Output of a DFT surrogate for known or invented materials (not calculations)

Calculations on SrPb5Cu2S7 (R-3) with ML-DFT-HSE06 yield a predicted energy band gap of 1.68 eV.
Calculations on HfCu8Zn2 (C2/m) with ML-DFT-HSE06 yield a predicted energy band gap of 0.00 eV.
With ML-DFT-HSE06, we obtain for K<sub>2</sub>ScUSe<sub>4</sub> (P2/m) a predicted energy band gap of 0.65 eV.
With ML-DFT-HSE06, we obtain for Cs<sub>2</sub>NaAl<sub>3</sub>F<sub>12</sub> (R-3m) a predicted energy band gap of 9.42 eV.
With ML-DFT-HSE06, we obtain for HoGa (Fm-3m) (remark: 4f levels left out) a predicted energy band gap of 0.00 eV.
With ML-DFT-HSE06, we obtain for HfTaAl (Imma) a predicted energy band gap of 0.00 eV.
Calculations on Li<sub>2</sub>SrTe<sub>2</sub> (Pnma) with ML-HSE06+D3 yield a predicted energy band gap of 2.66 eV.
With ML-DFT-HSE06, we obtain for Eu<sub>7</sub>H<sub>12</sub>Br<sub>2</sub> (P-6) a predicted energy band gap of 2.35 eV.
Calculations on C<sub>6</sub>N<sub>4</sub>S<sub>2</sub>Cl<sub>2</sub> (P2<sub>1</sub>/c) with ML-DFT-HSE06 yield a predicted energy band gap of 1.68 eV.
Calculations on BaW<sub>3</sub>O<sub>10</sub> (P2<sub>1</sub>/c) with ML-DFT-HSE06 yield a predicted energy band gap of 4.14 eV.
With ML-DFT-HSE06, we obtain for CaAl<sub>2</sub>SiS<sub>6</sub> (Cccm) a predicted energy band gap of 4.18 eV.
Calculations on Ca<sub>2</sub>Au<sub>2</sub>Ga (C2/m) with ML-DFT-HSE06 yield a predicted energy band gap of 0.00 eV.
With ML-DFT-HSE06, we obtain for B<sub>17</sub>H<sub>19</sub>BrO (P-1) a predicted energy band gap of 5.10 eV.
With ML-DFT-HSE06, we obtain for NaWO<sub>2</sub>F<sub>3</sub> (Imma) a predicted energy band gap of 5.69 eV.
With ML-DFT-HSE06, we obtain for KCa<sub>2</sub>RuTc<sub>2</sub>O<sub>9</sub> (I4/mmm) a predicted energy band gap of 0.59 eV.
Calculations on BaPbHgO2I2 (Cm) with ML-DFT-HSE06 yield a predicted energy band gap of 3.43 eV.
Calculations on Na<sub>5</sub>Li<sub>5</sub>Nb<sub>2</sub>O<sub>8</sub> (P4/ncc) with ML-DFT-HSE06 yield a predicted energy band gap of 1.27 eV.
Calculations on AgCuPtS<sub>2</sub> (R3m) with ML-DFT-HSE06 yield a predicted energy band gap of 0.54 eV.
Calculations on Hf<sub>3</sub>H<sub>2</sub>S<sub>2</sub> (I4<sub>1</sub>/acd) with ML-DFT-HSE06 yield a predicted energy band gap of 0.00 eV.
Calculations on V<sub>8</sub>In<sub>3</sub>FeAg<sub>12</sub>O<sub>32</sub> (C2/c) with ML-DFT-HSE06 yield a predicted energy band gap of 2.79 eV.
With ML-DFT-HSE06, we obtain for Bi<sub>16</sub>AuZr<sub>15</sub>O<sub>56</sub> (P1) a predicted energy band gap of 1.65 eV.
With ML-DFT-HSE06, we obtain for Ag<sub>2</sub>Co<sub>3</sub>F<sub>8</sub> (C2/m) a predicted energy band gap of 3.40 eV.
With ML-DFT-HSE06, we obtain for LiGeSe2 (P-1) a predicted energy band gap of 2.05 eV.
Calculations on BaSrS2 (Cmm2) with ML-DFT-HSE06 yield a predicted energy band gap of 3.20 eV.